ML estimates:

MgGa2O4 [Fd-3m], oxygen diffusion via vacancies, ion charge: -2, path: the easiest; ML-r2SCAN on a learned potential's paths; barrier height for migration: 1.01 eV
ZnSnP2 [I-42d], zinc diffusion via vacancies, ion charge: 2, path: the easiest; ML-r2SCAN+rVV10 on a learned potential's paths; barrier height for migration: 1.79 eV
In2Po3 [R-3m], indium diffusion via vacancies, ion charge: 3, path: the easiest; ML-HSE06 on a learned potential's paths; barrier height for migration: 0.77 eV
LaMgCu2Ge2 [P-3m1], magnesium diffusing interstitially, path: the easiest; ML-r2SCAN on a learned potential's paths; barrier height for migration: 0.47 eV
CuCd2AlTe4 [I-42m], copper diffusion via vacancies, ion charge: 2, path: the easiest; ML-r2SCAN+rVV10 on a learned potential's paths; barrier height for migration: 1.10 eV
Ba2Sr4Zn3Sb6 [Ibam], zinc diffusion via vacancies, ion charge: 2, path: the easiest; ML-r2SCAN+rVV10 on a learned potential's paths; barrier height for migration: 1.32 eV
Rb5CuSb2 [R-3m], Cu migration by the vacancy mechanism, charge: 2, path: the easiest; ML-HSE06 on a learned potential's paths; barrier height for migration: 1.18 eV
SrBe7Te8 [F-43m], beryllium diffusion via vacancies, ion charge: 2, path: the easiest; ML-HSE06 on a learned potential's paths; barrier height for migration: 1.12 eV
SrSnB2S6 [R-3], strontium diffusion via vacancies, ion charge: 1, path: the easiest; ML-HSE06 on a learned potential's paths; barrier height for migration: 1.21 eV
SrGeO2 [Pbcm], oxygen diffusion via vacancies, ion charge: -2, path: the easiest; ML-r2SCAN on a learned potential's paths; barrier height for migration: 0.64 eV
BaV4O8 [R-3m], O migration by the vacancy mechanism, charge: -2, path: the easiest; ML-r2SCAN+U on a learned potential's paths; barrier height for migration: 0.86 eV
ZrSi [Cmcm], silicon diffusing interstitially, path: the easiest; ML-r2SCAN on a learned potential's paths; barrier height for migration: 1.19 eV
ZnFeNi3Pt3 [C2], Pt migration by the vacancy mechanism, path: the easiest; ML-r2SCAN on a learned potential's paths; barrier height for migration: 1.64 eV
BaHfZr19O41 [Pnnm], Ba migration by the interstitial mechanism, charge: 2, path: the easiest; ML-HSE06 on a learned potential's paths; barrier height for migration: 2.90 eV
GaTa4O6 [P-62c], oxygen diffusion via vacancies, path: the easiest; ML-r2SCAN on a learned potential's paths; barrier height for migration: 1.93 eV
Ga12Sb3As8P [R-3c], gallium diffusing interstitially, ion charge: 3, path: the easiest; ML-r2SCAN+rVV10 on a learned potential's paths; barrier height for migration: 0.64 eV
Sr2O(O3) [Cmcm], oxygen diffusion via vacancies, ion charge: 2, path: the easiest; ML-HSE06 on a learned potential's paths; barrier height for migration: 0.94 eV
FrFeMo2O8 [P-3], francium diffusion via vacancies, ion charge: 2, path: the easiest; ML-r2SCAN+U on a learned potential's paths; barrier height for migration: 1.36 eV
Cu2BeO3 [Pmmn], Cu migration by the vacancy mechanism, charge: 2, path: the easiest; ML-r2SCAN+U on a learned potential's paths; barrier height for migration: 1.14 eV
Sr2CuHgO4 [P4/mmm], O migration by the interstitial mechanism, charge: -2, path: the easiest; ML-HSE06 on a learned potential's paths; barrier height for migration: 1.00 eV
CoSO4·H2O [C2/c], oxygen diffusion via vacancies, ion charge: -2, path: the easiest; ML-HSE06 on a learned potential's paths; barrier height for migration: 0.81 eV
AuGa4 [Ccce], Ga migration by the vacancy mechanism, path: the easiest; ML-r2SCAN on a learned potential's paths; barrier height for migration: 0.27 eV
Gd3Ga5O12 garnet, oxygen diffusion via vacancies, ion charge: -2, path: the easiest; ML-r2SCAN on a learned potential's paths; barrier height for migration: 0.76 eV
PbSn3Se4 [Pm-3m], selenium diffusing interstitially, path: the easiest; ML-r2SCAN+rVV10 on a learned potential's paths; barrier height for migration: 0.33 eV
CaAuAl [P-62m], gold diffusion via vacancies, path: the easiest; ML-r2SCAN on a learned potential's paths; barrier height for migration: 1.84 eV
Ru8BaGa2 [C2/m], Ru migration by the vacancy mechanism, path: the easiest; ML-r2SCAN+rVV10 on a learned potential's paths; barrier height for migration: 1.82 eV
SrRuO3 [R-3m], oxygen diffusion via vacancies, path: the easiest; ML-r2SCAN on a learned potential's paths; barrier height for migration: 1.61 eV
Zr4Ge3Si [P21/m], germanium diffusion via vacancies, path: the easiest; ML-r2SCAN on a learned potential's paths; barrier height for migration: 0.81 eV
Al7Fe6 [R-3m], iron diffusion via vacancies, path: the easiest; ML-r2SCAN on a learned potential's paths; barrier height for migration: 1.54 eV
AlN [P63mc], aluminum diffusing interstitially, ion charge: 3, path: the easiest; ML-r2SCAN on a learned potential's paths; barrier height for migration: 1.60 eV
Tm2O2Se [P-3m1], oxygen diffusion via vacancies, ion charge: -2, path: the easiest; ML-HSE06 on a learned potential's paths; barrier height for migration: 1.21 eV
LaYO3 [P63cm], La migration by the vacancy mechanism, charge: 3, path: the easiest; ML-HSE06 on a learned potential's paths; barrier height for migration: 2.44 eV